Compound & Symmetry & Method & Result \\
\hline
Li₃U₂PuS₆ & C2/m & ML-r2SCAN & ρλ along the most favorable axis 191 ×10⁻¹⁶ Ω m² \\
PbNb₆O₁₁ & Cmm2 & ML-r²SCAN+U & density of states effective mass of holes 5.3 m₀ \\